Surrogate-model predictions

| Compound | Space group | Case | Method | Result |
|---|---|---|---|---|
| 4H-SiC | - | complex of B in place of one C atom and an extra, interstitial Be atom | ML-predicted HSE06 | Fermi-level-dependent binding energy at mid-gap 2.05 eV |
| beta-Si3N4 | P63/m | Be at a Si site paired with a C atom occupying a N site | estimated HSE06 | energy released by the reaction Be_Si(-1) + C_N(0) → Be_Si–C_N(-1) 1.41 eV |
| rutile SnO2 | P42/mnm | hydrogen atom at an interstitial site beside tellurium at an oxygen site | surrogate HSE06 | fixed-charge binding energy (q = +1) 0.27 eV |
| monoclinic HfO2 | - | Y at a site normally held by Hf and substitutional B on the Hf site side by side | estimated HSE06 | equilibrium binding energy at the conduction band's bottom -0.29 eV |